{"formula": "BaPdP2O7", "sg": "P-1", "xc": "ML-DFT-r2SCAN", "average linear thermal expansion coefficient at 300 K [ppm/K]": 10.8}